Approximate values from a learned model for materials that may not exist (not first-principles results):

- Ge₉Pt₃Sb₆Sn₂ [P6₃mc]: ML-r²SCAN bulk elastic modulus 77 GPa
- a-Hf₀.₈Al₀.₁₇Sc₀.₀₃O₁.₇₃₄N₀.₁₁₁: ML-r2SCAN+rVV10 (remark: a learned potential made the glass) formation energy per atom (E_form) -3.5 eV per atom
- As₄Ga₂MgSi [I4̄2m], Cr atom occupying a Mg lattice site (Cr_Mg): ML-r2SCAN with HSE06 band edges (remark: further charges may be stable) ε(0/−) − E_v 1.3 eV
- HgZnTe2 [I-42d]: ML-r²SCAN r2SCAN-calculated ε_inf 10
- SrBa3(CO3)4 [R32]: ML-r²SCAN predicted energy gap 5.0 eV
- junction between Hg₀.₂₅Zn₀.₇₅Se₀.₆₂₅Te₀.₃₇₅ and InSb₀.₅P₀.₅ (substrate: GaSb(110)): ML-HSE06 + spin-orbit coupling (remark: this method failed a lab check) VBM of Hg₀.₂₅Zn₀.₇₅Se₀.₆₂₅Te₀.₃₇₅ relative to InP₀.₅Sb₀.₅ -0.5 eV
- gold (Au) [Fm3̄m], Sc as a dilute alloying solute: ML-r²SCAN solution energy referenced to the solute's elemental chemical potential -2.5 eV
- CaZnGeO₄·H₂O [Cc], at 300 kelvin: ML-r²SCAN lattice contribution to thermal conductivity in the isotopically pure limit 5 W m⁻¹ K⁻¹